Task: estimate the ML-r2SCAN+rVV10 with HSE06 band edges result for indium on the arsenic site in Cd₃InAsSe₂S in Pmm2 (growth conditions most conducive to defect formation) (remark: further charges may be stable).
Answer: defect formation enthalpy with the Fermi energy at midgap 1.68 eV

Task: estimate the ML-r2SCAN with HSE06 band edges result for interstitial indium in CaIn₂O₄ in P2₁/m (growth conditions most conducive to defect formation) (remark: further charges may be stable).
Answer: defect formation enthalpy with the Fermi energy at midgap 0.70 eV

Task: estimate the ML-r2SCAN with HSE06 band edges result for F on Se's site in FeSe2 in Pnnm (in the growth that favours it most) (remark: further charges may be stable).
Answer: defect formation enthalpy with the Fermi energy at midgap 2.37 eV

Task: estimate the ML-r2SCAN+rVV10 with HSE06 band edges result for an aluminum dopant on a tin site in SnS in Pnma (growth conditions most conducive to defect formation) (remark: further charges may be stable).
Answer: defect formation enthalpy with the Fermi energy at midgap 1.54 eV

Task: estimate the ML-r2SCAN+rVV10 with HSE06 band edges result for a hydrogen interstitial defect in Li₄Ca₄Si₂S₅ in P3̄m1 (growth conditions most conducive to defect formation) (remark: further charges may be stable).
Answer: defect formation enthalpy with the Fermi energy at midgap 1.20 eV

Task: estimate the ML-r2SCAN with HSE06 band edges result for interstitial oxygen in Ba₃O₂(O₂) in C2/m (growth conditions most conducive to defect formation) (remark: further charges may be stable).
Answer: defect formation enthalpy with the Fermi energy at midgap 0.13 eV

Q: What does an ML model of the study of a defect (r2SCAN+rVV10, against HSE06's band edges) give for interstitial H in GeAsSe in Pnna (remark: further charges may be stable)?
A: The defect formation enthalpy at mid-gap EF under the growth conditions most favourable to the defect is 1.41 eV.

Q: What does ML-r2SCAN with HSE06 band edges give for interstitial sulfur in Tl₅CeS₄ in C2/m (growth conditions most conducive to defect formation) (remark: further charges may be stable)?
A: The defect formation enthalpy with the Fermi energy at midgap is 0.74 eV.

Task: estimate the ML-r2SCAN+rVV10 with HSE06 band edges result for Ba on Mg's site in Mg2BaSe3 in Cc (in the growth that favours it most) (remark: further charges may be stable).
Answer: defect formation enthalpy with the Fermi energy at midgap 1.44 eV

Task: estimate the ML-r2SCAN with HSE06 band edges result for interstitial Na in NaIO3 in Pnma (in the growth that favours it most) (remark: further charges may be stable).
Answer: defect formation enthalpy with the Fermi energy at midgap 1.74 eV

Q: What does ML-r2SCAN with HSE06 band edges give for interstitial scandium in pyrochlore Sc₂Ge₂O₇ (growth conditions most conducive to defect formation) (remark: further charges may be stable)?
A: The defect formation enthalpy with the Fermi energy at midgap is 4.92 eV.

Q: What does an ML model of the study of a defect (r2SCAN, against HSE06's band edges) give for a hydrogen interstitial defect in Zn₂TeSe in I4̄2d (remark: further charges may be stable)?
A: The defect formation enthalpy at mid-gap EF under the growth conditions most favourable to the defect is 2.17 eV.

Q: What does ML-r2SCAN+rVV10 with HSE06 band edges give for a copper dopant on an oxygen site in SbPO₃ in P2₁/c (growth conditions most conducive to defect formation) (remark: further charges may be stable)?
A: The defect formation enthalpy with the Fermi energy at midgap is 2.07 eV.

Q: What does ML-r2SCAN+rVV10 with HSE06 band edges give for an oxygen dopant on a phosphorus site in AgP₁₅ in P1̄ (growth conditions most conducive to defect formation) (remark: further charges may be stable)?
A: The defect formation enthalpy with the Fermi energy at midgap is 1.59 eV.

Task: estimate the ML-r2SCAN with HSE06 band edges result for a missing calcium atom in CaMg₆Cd₅As₈ in I4₁md (growth conditions most conducive to defect formation) (remark: further charges may be stable).
Answer: defect formation enthalpy with the Fermi energy at midgap 1.00 eV

Q: What does ML-r2SCAN+rVV10 with HSE06 band edges give for Ge on As's site in BaSr2As2 in P-3m1 (in the growth that favours it most) (remark: further charges may be stable)?
A: The defect formation enthalpy with the Fermi energy at midgap is 0.98 eV.

Task: estimate the ML-r2SCAN with HSE06 band edges result for a missing oxygen atom in Mg₃WO₆ in R3̄ (growth conditions most conducive to defect formation) (remark: further charges may be stable).
Answer: defect formation enthalpy with the Fermi energy at midgap -0.33 eV

Q: What does ML-r2SCAN with HSE06 band edges give for an iron dopant on a strontium site in SrCa₂BAsO₃ in P6₃/mmc (growth conditions most conducive to defect formation) (remark: further charges may be stable)?
A: The defect formation enthalpy with the Fermi energy at midgap is 2.55 eV.

Task: estimate the ML-r2SCAN with HSE06 band edges result for a missing strontium atom in SrY₃HfN₅ in C2/m (growth conditions most conducive to defect formation) (remark: further charges may be stable).
Answer: defect formation enthalpy with the Fermi energy at midgap 2.98 eV

Task: estimate the ML-r2SCAN with HSE06 band edges result for O vacancy in RbOH in Pnma (in the growth that favours it most) (remark: further charges may be stable).
Answer: defect formation enthalpy with the Fermi energy at midgap 0.28 eV

Q: What does ML-r2SCAN+rVV10 with HSE06 band edges give for a palladium dopant on a calcium site in Ca₅MgTe₆ in C2/m (growth conditions most conducive to defect formation) (remark: further charges may be stable)?
A: The defect formation enthalpy with the Fermi energy at midgap is 1.04 eV.

Q: What does an ML model of the study of a defect (r2SCAN, against HSE06's band edges) give for a hydrogen dopant on a selenium site in Ac₃BSe₆ in Cmc2₁ (remark: further charges may be stable)?
A: The defect formation enthalpy at mid-gap EF under the growth conditions most favourable to the defect is 1.89 eV.

Q: What does ML-r2SCAN+rVV10 with HSE06 band edges give for a missing aluminum atom in InAlSb₂ in I4̄2d (growth conditions most conducive to defect formation) (remark: further charges may be stable)?
A: The defect formation enthalpy with the Fermi energy at midgap is 1.90 eV.

Q: What does ML-r2SCAN+rVV10 with HSE06 band edges give for interstitial tellurium in Cd₄MgTe₅ in R3m (growth conditions most conducive to defect formation) (remark: further charges may be stable)?
A: The defect formation enthalpy with the Fermi energy at midgap is 1.59 eV.

Task: estimate the ML-r2SCAN with HSE06 band edges result for a missing mercury atom in Cu₂HgIn₂S₅ in Cm (growth conditions most conducive to defect formation) (remark: further charges may be stable).
Answer: defect formation enthalpy with the Fermi energy at midgap 0.94 eV

Q: What does ML-r2SCAN with HSE06 band edges give for F on O's site in Ga2GeO5 in Cmcm (in the growth that favours it most) (remark: further charges may be stable)?
A: The defect formation enthalpy with the Fermi energy at midgap is -0.67 eV.

Q: What does an ML model of the study of a defect (r2SCAN+rVV10, against HSE06's band edges) give for interstitial H in Ca4Bi2O in I4/mmm (remark: further charges may be stable)?
A: The defect formation enthalpy at mid-gap EF under the growth conditions most favourable to the defect is 1.19 eV.

Q: What does ML-r2SCAN with HSE06 band edges give for bismuth on the lead site in PbDyBi₃Si₃O₁₃ in P3̄ (growth conditions most conducive to defect formation) (remark: further charges may be stable)?
A: The defect formation enthalpy with the Fermi energy at midgap is -0.16 eV.

Task: estimate the ML model of the study of a defect (r2SCAN+rVV10, against HSE06's band edges) result for a hydrogen interstitial defect in CsK₂Au₃Sb₂ in R3̄m (remark: further charges may be stable).
Answer: defect formation enthalpy at mid-gap EF under the growth conditions most favourable to the defect 1.47 eV

Task: estimate the ML-r2SCAN with HSE06 band edges result for an yttrium dopant on an oxygen site in BaSO₄ in Pnma (growth conditions most conducive to defect formation) (remark: further charges may be stable).
Answer: defect formation enthalpy with the Fermi energy at midgap 5.16 eV

Q: What does an ML model of the study of a defect (r2SCAN, against HSE06's band edges) give for a chromium dopant on an aluminum site in InAl₃As₄ in P4̄3m (remark: further charges may be stable)?
A: The defect formation enthalpy at mid-gap EF under the growth conditions most favourable to the defect is 1.31 eV.

Q: What does ML-r2SCAN with HSE06 band edges give for a hydrogen interstitial defect in Ag₂InBS₄ in I4̄ (growth conditions most conducive to defect formation) (remark: further charges may be stable)?
A: The defect formation enthalpy with the Fermi energy at midgap is 1.48 eV.